Machine-learning estimates, not calculations

Within ML-r²SCAN+rVV10, Be(0001) on Li-ended LiAlO2(101) (γ-LiAlO2 structure) (remark: this method failed a lab check: a work of adhesion's change between two substrates) is found to have a work of separation of 0.72 J/m².

Within ML-r²SCAN+rVV10, rhombohedral Bi3Se4(0001) with an orthorhombic IrGe(011) overlayer is found to have a work of separation of 1.12 J/m².

hexagonal MgB2(10-10) with a hexagonal NbSi2(0001) overlayer was studied in ML-r²SCAN+rVV10, where its work of separation equals 3.69 J/m².

P63/mmc Hf2S(10-10) on Pm-3m KMgH3(110) was studied in ML-r²SCAN+rVV10 (remark: this method failed a lab check: work of separation), where its work of separation equals 1.38 J/m².

rhombohedral RbLaSe2(11-20) with an orthorhombic Ru2Si(100) overlayer was studied in ML-r²SCAN+rVV10 (remark: this method failed a lab check: work of separation), where its work of separation equals 1.63 J/m².

the Ti-terminated Ti2SnC(0001)–Sr(001) interface was studied in ML-r²SCAN+rVV10 (remark: this method has passed no lab check, and failed one on pairs that react), where its work of separation equals 1.61 J/m².

hexagonal Ta4AlC3(0001) with a fcc Pt(100) overlayer was studied in ML-r²SCAN+rVV10, where its work of separation equals 6.64 J/m².

Within ML-r²SCAN+rVV10, fcc Pd(110) with a monoclinic CoGe(110) overlayer is found to have a work of separation of 3.89 J/m².

the Ti-terminated Ti2GaC(0001)–Ca(001) interface was studied in ML-r²SCAN+rVV10 (remark: this method has passed no lab check, and failed one on pairs that react), where its work of separation equals 2.04 J/m².

Within ML-r²SCAN+rVV10, P3121 IrGe4(10-11) on Im-3m Mo(100) is found to have a work of separation of 4.04 J/m².

Within ML-r²SCAN+rVV10, rock-salt CdO(100) with a face-centered cubic Ag(100) overlayer (remark: this method failed a lab check: work of separation) is found to have a work of separation of 1.22 J/m².

TiO2(110) [P42/mnm] with a rhombohedral NaRhO2(10-14) overlayer was studied in ML-r²SCAN+rVV10, where its work of separation equals 1.07 J/m².

Within ML-r²SCAN+rVV10, orthorhombic perovskite NaMgF3(001) with a cubic TiRu(100) overlayer (remark: this method failed a lab check: work of separation) is found to have a work of separation of 1.2 J/m².

Within ML-r²SCAN+rVV10, monoclinic TiO(001) with an orthorhombic Mo2C(010) overlayer is found to have a work of separation of 3.39 J/m².

Within ML-r²SCAN+rVV10, cubic Co2MnSi(111) with a cementite-type Cr3C(001) overlayer is found to have a work of separation of 5.56 J/m².

trigonal Ta2C(0001) with a hexagonal Ta2GaC(0001) overlayer was studied in ML-r²SCAN+rVV10, where its work of separation equals 6.72 J/m².